Surrogate-model predictions

film of TiAlN2(001) (P4/mmm) [rock salt (100)] on ThNi2(10-10) (P6/mmm)
functional: ML-predicted r²SCAN+rVV10
work of separation: 3.3 J/m²

film of CuRhO2(10-14) (R-3m) on HfO2(101) (P4_2/nmc)
functional: ML-predicted r²SCAN+rVV10
work of separation: 1.26 J/m²

film of SiO2(01-11) (P3_221) on CdS(110) (F-43m)
functional: ML-predicted r²SCAN+rVV10
work of separation: 0.67 J/m²

film of TlErS2(0001) (R-3m) on Ge(100) (Fd-3m)
functional: ML-predicted r²SCAN+rVV10
work of separation: 0.42 J/m²

film of As(0001) (R-3m) on TiTc(111) (Pm-3m)
functional: ML-predicted r²SCAN+rVV10
work of separation: 2.84 J/m²

film of MoC(11-20) (P-6m2) on RuO2(100) (P4_2/mnm)
functional: ML-predicted r²SCAN+rVV10
work of separation: 3.3 J/m²

film of TaN(11-20) (P-6m2) on Al(110) (Fm-3m)
functional: ML-predicted r²SCAN+rVV10
work of separation: 3.48 J/m²

film of Fe4N(100) (Pm-3m) on YMg(100) (Pm-3m)
functional: ML-predicted r²SCAN+rVV10
work of separation: 2.83 J/m²

film of Mg2Ge(111) (Fm-3m) on La3TaO7(110) (Cmcm)
functional: ML-predicted r²SCAN+rVV10
work of separation: 1.21 J/m²

film of Co2Si(101) (Pnma) on Zr2Si(211) (I4/mcm)
functional: ML-predicted r²SCAN+rVV10
work of separation: 4.48 J/m²

film of NdSb(100) (Fm-3m) on TiAl(110) (P4/mmm)
functional: ML-predicted r²SCAN+rVV10
work of separation: 1.6 J/m²

La(001) on a Ru-ended caesium chloride-type RuSi(111) substrate
functional: ML-predicted r²SCAN+rVV10
remark: this method has passed no lab check, and failed one on pairs that react
work of separation: 3.75 J/m²

R-3m PtCoO2(11-20) on Cmcm Nb2B3(010)
functional: ML-predicted r²SCAN+rVV10
work of separation: 3.93 J/m²

film of Mg3NF3(100) (Pm-3m) on MgAl2O4(100) (Fd-3m)
functional: ML-predicted r²SCAN+rVV10
work of separation: 1.46 J/m²

film of Ta(100) (Im-3m) on InGaAs2(001) (P-4m2) [zincblende (100)]
functional: ML-predicted r²SCAN+rVV10
remark: this method failed a lab check: work of separation
work of separation: 3.09 J/m²

film of PrMg2(100) (Fd-3m) on Ti2InN(0001) (P6_3/mmc)
functional: ML-predicted r²SCAN+rVV10
work of separation: 2.83 J/m²

Fm-3m CoSi2(111) on P213 CoSi(111)
functional: ML-predicted r²SCAN+rVV10
work of separation: 4.73 J/m²

film of NbRh3(110) (Pm-3m) on Bi2OS2(001) (P4/nmm)
functional: ML-predicted r²SCAN+rVV10
remark: this method failed a lab check: work of separation
work of separation: 2.37 J/m²

film of Ru2Si(001) (Pnma) on Bi2SiO5(100) (Cmc2_1)
functional: ML-predicted r²SCAN+rVV10
remark: this method failed a lab check: work of separation
work of separation: 2.23 J/m²

film of Pd(110) (Fm-3m) on CaF2(110) (Fm-3m)
functional: ML-predicted r²SCAN+rVV10
remark: this method failed a lab check: work of separation
work of separation: 0.9 J/m²

film of TaNi2(112) (I4/mmm) on SnF3(100) (Fm-3m)
functional: ML-predicted r²SCAN+rVV10
remark: this method failed a lab check: work of separation
work of separation: 2.81 J/m²

I4/mmm TiGa3(101) on Pm-3m TiRe(100)
functional: ML-predicted r²SCAN+rVV10
work of separation: 4.89 J/m²

P4/mmm TiAl(101) on Fm-3m CdO(100)
functional: ML-predicted r²SCAN+rVV10
remark: this method failed a lab check: work of separation
work of separation: 3.08 J/m²

Pmmn TaNi3(010) on I4/mmm Ca4As2O(101)
functional: ML-predicted r²SCAN+rVV10
remark: this method failed a lab check: work of separation
work of separation: 2.26 J/m²

film of FeB(210) (Pnma) on TaN(10-10) (P-6m2)
functional: ML-predicted r²SCAN+rVV10
work of separation: 2.22 J/m²

I4/mmm VNi3(001) on P4/nmm PrOCl(001)
functional: ML-predicted r²SCAN+rVV10
remark: this method failed a lab check: work of separation
work of separation: 0.82 J/m²

film of RbLuSe2(0001) (R-3m) on InP(111)A (F-43m)
functional: ML-predicted r²SCAN+rVV10
work of separation: 0.32 J/m²

P63/mmc Tl(0001) on P4/mmm TiAl(101)
functional: ML-predicted r²SCAN+rVV10
work of separation: 1.67 J/m²

film of Tc(0001) (P6_3/mmc) on WB2(0001) (P6_3/mmc)
functional: ML-predicted r²SCAN+rVV10
work of separation: 5.6 J/m²

C2/m CuAl(10-1) on R-3m TlErS2(0001)
functional: ML-predicted r²SCAN+rVV10
remark: this method failed a lab check: work of separation
work of separation: 0.6 J/m²

Fm-3m BaO(100) on P63/mmc CuScO2(11-20)
functional: ML-predicted r²SCAN+rVV10
work of separation: 1.54 J/m²

Pnma LaLuO3(100) on Fm-3m CaS(100)
functional: ML-predicted r²SCAN+rVV10
work of separation: 0.82 J/m²